Surrogate-model predictions

| Crystal | Theory | Remark | Ideal work of separation (W_sep) [J/m^2] |
|---|---|---|---|
| Hf5Ge3(0001)/Cs2S3(110) stack | ML-predicted r2SCAN+rVV10 | this method failed a lab check: work of separation | 1.5 |
| Cmmm Nb5B6(010) on Pnma Pt3Ge2(100) | ML-predicted r2SCAN+rVV10 | - | 4.4 |